We used a machine-learned model to estimate what the named method would give for every value below; these are not calculations or measurements. Some random noise has been added.

For one Cd atom in place of a host Ge atom in the first coordination shell of one P atom in place of a host Si atom in SiGe, the pairing energy (isolated neutral defects minus neutral pair, positive if bound) expected from surrogate HSE06 is about 2.14 eV.
Surrogate HSE06 pair binding energy for Mg occupying one Si site directly beside vanadium occupying one Ge site in SiGe, ordered as zinc blende (the real alloy is random) (remark: all defects neutral): 1.40 eV.
The binding energy (cost of moving the two defects far apart, all species neutral) for the C interstitial adjacent to one Pd atom in place of a host Si atom in SiGe, ordered as zinc blende (the real alloy is random), according to surrogate HSE06, is 1.8 eV.
System: Y substituting for Ge in the first coordination shell of the F_i defect in SiGe, ordered as zinc blende (the real alloy is random) (remark: all defects neutral); functional: surrogate HSE06; pair binding energy: 2.1 eV.
According to surrogate HSE06, the interstitial trapping energy (energy before capture minus energy after, neutral charge states throughout) for an interstitial N atom attached to a vacancy with three Te on neighbouring lattice sites in germanium equals about 1.28 eV.
With exchange and correlation described by surrogate HSE06, the cluster binding energy (isolated neutral vacancy and dopants minus the neutral cluster) for a vacancy decorated with one N and two S on adjacent substitutional sites in germanium is 5.9 eV.
Our surrogate HSE06 estimate of the pair binding strength (energy by which the neutral pair lies below its separate neutral constituents) for Li at a site normally held by Ge immediately neighbouring B at an interstitial site in Ge (Fd-3m) is about 3.9 eV.
Question: For one As atom in place of a host Ge atom with the Pd_Si substitutional defect as its nearest neighbour in SiGe, ordered as zinc blende (the real alloy is random), what is the pair stabilization energy (energy saved by combining two neutral defects into a neutral complex) in surrogate HSE06? Answer: 1.8 eV.
When the dopant-decorated vacancy Se4V in germanium after capturing a single Cr interstitial is treated with surrogate HSE06, the interstitial trapping energy (energy before capture minus energy after, neutral charge states throughout) is 1.70 eV.
Entry for interstitial Zr trapped by the dopant-decorated vacancy P2V in Ge (Fd-3m): surrogate HSE06 trap binding energy (last interstitial only, all species neutral, positive if trapped) = 3.5 eV.
Turning to a vacancy with one N and three Zn on neighbouring lattice sites in Ge, the surrogate HSE06 vacancy-dopant cluster binding energy (amount by which the neutral cluster lies below all its isolated neutral parts) amounts to 4.02 eV.
Turning to a pair of adjacent defects in SiGe, ordered as zinc blende (the real alloy is random) comprising Ca on the Si sublattice and the Ag-on-Si substitution, the surrogate HSE06 association energy (energy released on pairing, with all species neutral) amounts to 0.5 eV.
